Output of a DFT surrogate for real and hypothetical materials (not simulated directly)

At the ML-r²SCAN level, CsVB2O6 (Pmn2_1) shows a highest thickness coupling coefficient k_t² of 2.1 %.
According to ML-r2SCAN+rVV10 and r2SCAN, Pt2GeSSe4 (P1) has a highest thickness coupling coefficient k_t² of 1.0 %.
According to ML-r2SCAN+rVV10 and r2SCAN, Mg3BeTe4 (I-42m) has a highest thickness coupling coefficient k_t² of 0.2 %.
According to ML-r2SCAN and HSE06, Gd2Ge2O7 (P1) has a highest thickness coupling coefficient k_t² of 4.1 %.
According to ML-r²SCAN, Mg2Cu6Si3S11 (Pmn2_1) has a highest thickness coupling coefficient k_t² of 0.6 %.
According to ML-r2SCAN+rVV10 and r2SCAN, Cu3TaTe2Se2 (Cmm2) has a highest thickness coupling coefficient k_t² of 0.7 %.
At the ML-r²SCAN level, Ac10Mo3O24 (C2) shows a highest thickness coupling coefficient k_t² of 0.7 %.
At the ML-r²SCAN level, CdMgO2 (Pna2_1) shows a highest thickness coupling coefficient k_t² of 13.5 %.
At the ML-r2SCAN+rVV10 and r2SCAN level, In7Se10 (R32) shows a highest thickness coupling coefficient k_t² of 0.7 %.
At the ML-r²SCAN level, ZnSiP2 (I-42d) shows a highest thickness coupling coefficient k_t² of 0.0 %.
At the ML-r²SCAN level, CsZn2InS4 (I-42m) shows a highest thickness coupling coefficient k_t² of 0.3 %.
According to ML-r2SCAN+rVV10 and r2SCAN, CdAl3Sb5 (P2_1) has a highest thickness coupling coefficient k_t² of 0.1 %.
According to ML-r²SCAN, Zn5Se4O (R3m) has a highest thickness coupling coefficient k_t² of 0.4 %.
According to ML-r2SCAN and PBEsol+U, Ba6Co(CN2)2N3 (P21212) has a highest thickness coupling coefficient k_t² of 0.7 %.
According to ML-r²SCAN, HgMg3S4 (Pmn2_1) has a highest thickness coupling coefficient k_t² of 3.6 %.
At the ML-r²SCAN level, ErAgS2 (P3m1) shows a highest thickness coupling coefficient k_t² of 1.9 %.